Machine-learning estimates

We ran ML-r2SCAN+U on NaAlO2 (Ia-3d) (remark: without LO-TO splitting) and found that its top zone-centre optical mode is 914 cm-1. We ran ML-r2SCAN+U+rVV10 on AgNiScF6 (P-31c) (remark: without LO-TO splitting) and found that its top zone-centre optical mode is 535 cm-1. When Fe2(WO4)3 (P21/c) is calculated with ML-r2SCAN+U (remark: without LO-TO splitting), the top zone-centre optical mode is 1029 cm-1. When Mg2TiSn2O8 (R3m) is calculated with ML-DFT (r2SCAN) (remark: without LO-TO splitting), the top zone-centre optical mode is 736 cm-1. We ran ML-DFT (r2SCAN) on Cu2GeSnSe2Te2 (C2) (remark: without LO-TO splitting) and found that its top zone-centre optical mode is 219 cm-1. When BaCuPuSe3 (P1) is calculated with ML-r2SCAN+rVV10 (remark: without LO-TO splitting), the top zone-centre optical mode is 191 cm-1. When RaCa4O5 (C2/m) is calculated with ML-PBE0 (remark: without LO-TO splitting), the top zone-centre optical mode is 498 cm-1. When ReIrGaSn2Si (C2) is calculated with ML-HSEsol (remark: without LO-TO splitting), the top zone-centre optical mode is 406 cm-1. When SrBa5Te2O12 (R3) is calculated with ML-hybrid DFT (HSE06) (remark: without LO-TO splitting), the top zone-centre optical mode is 731 cm-1. We ran ML-r2SCAN+rVV10 on ZrAs4 (P4/mcc) (remark: without LO-TO splitting) and found that its top zone-centre optical mode is 262 cm-1. We ran ML-r2SCAN+rVV10 on SrAgSb (P2/c) (remark: without LO-TO splitting) and found that its top zone-centre optical mode is 156 cm-1. We ran ML-r2SCAN+U on MgCrO(PO4) (C2/c) (remark: without LO-TO splitting) and found that its top zone-centre optical mode is 1103 cm-1. When SrMgSi2P4 (I-4) is calculated with ML-DFT (r2SCAN) (remark: without LO-TO splitting), the top zone-centre optical mode is 491 cm-1. When Sc6Pd7Al16 (Cmmm) is calculated with ML-DFT (r2SCAN) (remark: without LO-TO splitting), the top zone-centre optical mode is 387 cm-1. When NaLaMo2O8 (C2/m) is calculated with ML-DFT (r2SCAN) (remark: without LO-TO splitting), the top zone-centre optical mode is 937 cm-1. We ran ML-r2SCAN+U on Sr2DyNi3GeMoO11 (P21) (remark: without LO-TO splitting) and found that its top zone-centre optical mode is 794 cm-1. We ran ML-r2SCAN+rVV10 on TlLaTe2 (R-3m) (remark: without LO-TO splitting) and found that its top zone-centre optical mode is 132 cm-1. When AgRu2(C2O7)2 (P-1) is calculated with ML-PBEsol+U (remark: without LO-TO splitting), the top zone-centre optical mode is 1420 cm-1. We ran ML-r2SCAN+rVV10 on Rb10As4I3Br21 (P4/mmm) (remark: without LO-TO splitting) and found that its top zone-centre optical mode is 228 cm-1. We ran ML-DFT (r2SCAN) on (SF3)(BF4) (F23) (remark: without LO-TO splitting) and found that its top zone-centre optical mode is 1203 cm-1. When PrOCl (P4/nmm) is calculated with ML-DFT (r2SCAN) (remark: without LO-TO splitting), the top zone-centre optical mode is 480 cm-1. When CuAsHfS4 (Imma) is calculated with ML-DFT (r2SCAN) (remark: without LO-TO splitting), the top zone-centre optical mode is 360 cm-1. We ran ML-r2SCAN+U on MgFeHf2O6 (C2/c) (remark: without LO-TO splitting) and found that its top zone-centre optical mode is 727 cm-1. When LiNiP3O9 (Pnnm) is calculated with ML-r2SCAN+U (remark: without LO-TO splitting), the top zone-centre optical mode is 1328 cm-1. We ran ML-DFT (r2SCAN) on RuSe2 (Pnnm) (remark: without LO-TO splitting) and found that its top zone-centre optical mode is 282 cm-1. When Ac2TiO5 (Pnma) is calculated with ML-DFT (r2SCAN) (remark: without LO-TO splitting), the top zone-centre optical mode is 831 cm-1. We ran ML-r2SCAN+rVV10 on Cu4TiS4 (P-43m) (remark: without LO-TO splitting) and found that its top zone-centre optical mode is 456 cm-1. We ran ML-DFT (r2SCAN) on Cs3Rb2C5O5 (P21) (remark: without LO-TO splitting) and found that its top zone-centre optical mode is 1894 cm-1. We ran ML-r2SCAN+U on CoSb(BO3)2 (R-3) (remark: without LO-TO splitting) and found that its top zone-centre optical mode is 1239 cm-1. We ran ML-r2SCAN+U on Mg3Cr2O8 (P1) (remark: without LO-TO splitting) and found that its top zone-centre optical mode is 891 cm-1. When BeGa2SnSb4 (I-42m) is calculated with ML-r2SCAN+rVV10 (remark: without LO-TO splitting), the top zone-centre optical mode is 464 cm-1. When Na2Sr2AlSi4P4 (R3m) is calculated with ML-DFT (r2SCAN) (remark: without LO-TO splitting), the top zone-centre optical mode is 490 cm-1.